# Neural-network predictions for known or invented materials (not calculations)

| formula | symmetry | case | method | remark | (1+/0) donor level above the valence band [eV] |
|---|---|---|---|---|---|
| gadolinium copper oxide Gd3CuO6 | P-1, #2 | O monovacancy | ML-HSE06 hybrid DFT | further charges may be stable | 1.31 |
| W3CrNd6Pr2O24 | I-4, #82 | O monovacancy | ML-r²SCAN with HSE06 band edges | further charges may be stable; 4f levels left out | 3.25 |
| rubidium scandium oxide RbSc3O5 | C2/m, #12 | O antisite on the Rb site | ML-HSE06 hybrid DFT | further charges may be stable | 1.00 |
| Ca3AlN3 | P21/c | Ti on Ca's site | ML-DD-RSH-CAM | further charges may be stable | 3.31 |
| CaSiB2O6 | R-3, #148 | substitutional F impurity at the O site | ML-DD-RSH-CAM | further charges may be stable | 7.39 |
| PtSnSe | Pca21 | I on Se's site | ML-r²SCAN with HSE06 band edges | further charges may be stable | 0.62 |
| BaAl4O7 | Pmn21 | Gd on Ba's site | ML-r²SCAN with HSE06 band edges | further charges may be stable; 4f levels left out | 5.35 |
| CrPTe | Pbca | Te vacancy | ML-DD-RSH-CAM | further charges may be stable | 0.38 |